As3 In5 Se3 (space group #25), at 300 K by ML-r2SCAN+rVV10 -> median phonon lifetime (heat-carrying modes) 24 ps
Au2 Mg2 N4 Sr1 (space group #8), at 300 K by ML-r²SCAN -> median phonon lifetime (heat-carrying modes) 13 ps
Mg3CdO4 (space group I4/mmm), at 300 K by ML-r2SCAN+U -> median phonon lifetime (heat-carrying modes) 12 ps
Al1 Hf1 Rb1 Se4 (space group #4), at 300 K by ML-r²SCAN -> median phonon lifetime (heat-carrying modes) 6 ps
BaZrSi3O9 (space group P-6c2), at 300 K by ML-r²SCAN -> median phonon lifetime (heat-carrying modes) 8 ps
Ag2CdGeS4 (space group Pmn21), at 300 K by ML-r2SCAN+rVV10 -> median phonon lifetime (heat-carrying modes) 13 ps
ordered SrAl₀.₂₅Ga₀.₇₅F₅ (space group #128), at 300 K by ML-r²SCAN -> median phonon lifetime (heat-carrying modes) 2.9 ps
O4 Ta1 Y1 (space group #15), at 300 K by ML-r²SCAN -> median phonon lifetime (heat-carrying modes) 7 ps
Mg1 O6 Pt1 Te1 (space group #182), at 300 K by ML-r²SCAN -> median phonon lifetime (heat-carrying modes) 17 ps
RhAlO3 (space group P63/mmc), at 300 K by ML-r²SCAN -> median phonon lifetime (heat-carrying modes) 26 ps
As2 La1 S8 Sc1 (space group #2), at 300 K by ML-r2SCAN+rVV10 -> median phonon lifetime (heat-carrying modes) 9 ps
Mo2 O8 Tl1 Y1 (space group #126), at 300 K by ML-r²SCAN -> median phonon lifetime (heat-carrying modes) 1.3 ps
Dy1 F3 Fe4 O12 (space group #204), at 300 K by ML-r2SCAN+U -> median phonon lifetime (heat-carrying modes) 2.6 ps
Al4 O12 Si3 (space group #122), at 300 K by ML-r²SCAN -> median phonon lifetime (heat-carrying modes) 14 ps
Lu1 O7 Sc1 Si2 (space group #5), at 300 K by ML-r²SCAN -> median phonon lifetime (heat-carrying modes) 13 ps
Rb2CePuS4 (space group P2/m), at 300 K by ML-r2SCAN+rVV10 -> median phonon lifetime (heat-carrying modes) 14 ps